# Properties predicted by machine learning for possibly hypothetical materials (not first-principles results)

Task: estimate the ML-DFT (r2SCAN) result for a (010) slab of Sc2ZrS4 in No. 65.
Answer: surface energy per unit area 0.53 J/m²

Task: estimate the ML model of a learned potential result for Si–La–Al–O glass (22.1 at.% Si, 9.6 at.% La, 3.9 at.% Al and 64.4 at.% O).
Answer: density (d) 3.47 g/cc

Task: estimate the ML-r2SCAN+rVV10 with HSE06 band edges result for ZnRh2O4(100) on top of SrN6(011).
Answer: valence band step from SrN6 to ZnRh2O4 0.97 eV

Q: What does ML-DFT (r2SCAN) give for NaNpS2 in No. 166?
A: The shear modulus G is 30.9 GPa.

Q: What does ML-DFT (r2SCAN) give for a (01-12) slab of LiPb3GeSe4Br3 in No. 156?
A: The valence band maximum below the vacuum level is 5.73 eV.

Task: estimate the ML-r2SCAN+rVV10 result for Li7SbTe2 in Imm2.
Answer: mean κ_lat at room temperature with no phonon–isotope scattering (r2SCAN phonon BTE) 2.43 W/mK

Task: estimate the ML-r2SCAN+rVV10 result for Rb2SrCdSb2 in Ibam.
Answer: formation enthalpy -0.76 eV per atom

Q: What does ML-r2SCAN+rVV10 with HSE06 band edges give for a Rh(111) coating on WO3(010)?
A: The n-SBH is 0.05 eV.

Q: What does ML-r2SCAN+rVV10 give for Pnma LaCrO3(100) on I-42d CuInS2(110) (remark: this method failed a lab check)?
A: The work of separation is 1.29 J/m².

Task: estimate the ML-r2SCAN+U result for Co4VO7 in Cmcm.
Answer: K0 162 GPa

Task: estimate the ML-r2SCAN+U result for Ca2LaCu2CoO7 in No. 47.
Answer: formation enthalpy -2.21 eV per atom

Task: estimate the ML-r2SCAN+U result for Ni5Cr(PO4)6 in R3.
Answer: hole eff. mass 11.6 m₀

Q: What does ML-DFT (r2SCAN) give for LiNbO3 in No. 161?
A: The K0 is 117 GPa.

Q: What does ML-r2SCAN+rVV10 give for the (10-14) surface of Mg2MnTe3 in R-3c (from the bulk band edges)?
A: The valence band maximum below the vacuum level is 4.82 eV.

Q: What does ML-r2SCAN+rVV10 give for C7H14BrGe10O6Pr in No. 2?
A: The conduction-band effective mass is 1.23 m₀.

Q: What does ML-r2SCAN with HSE06 band edges give for a RhAs/AlP(001) Schottky junction (remark: this method failed a lab check)?
A: The n-SBH is 0.84 eV.

Task: estimate the ML-DFT (r2SCAN) result for BeZnSn2As4 in No. 121 (at 300 kelvin).
Answer: isotopically pure κph 21.6 W/mK

Task: estimate the ML-HSE06 + spin-orbit coupling result for an In0.625Ga0.375As0.125P0.875/In0.1875Ga0.8125As0.3125P0.375Sb0.3125 heterostructure (substrate: GaAs(110)) (remark: this method failed a lab check).
Answer: valence band step from In0.1875Ga0.8125As0.3125P0.375Sb0.3125 to In0.625Ga0.375As0.125P0.875 -0.67 eV

Q: What does ML-DFT (r2SCAN) give for oxygen in titanium at 600 K?
A: The ΔG_seg (bulk → GB) is -0.09 eV.

Q: What does ML-RPBE give for the (110) surface of TiMn4As4 in I4/m?
A: The O adsorption energy (RPBE) is 0.14 eV.

Task: estimate the ML-r2SCAN+D4 result for Sr2Nd2ZrAl2GeO12 in No. 84.
Answer: formation enthalpy -3.33 eV per atom

Q: What does ML-r2SCAN+rVV10 with HSE06 band edges give for N_S in Ag3NbS4 in No. 215 (remark: further charges may be stable)?
A: The acceptor ionization energy (-/0) is 0.76 eV.

Q: What does ML-DFT (r2SCAN) give for Y16MgAg3Ir2 in C2/m?
A: The Drude plasma frequency is 1.53 eV.

Q: What does ML-DFT (r2SCAN) give for Al3SnP2HO12 in No. 4?
A: The ε∞ (r2SCAN) is 2.72.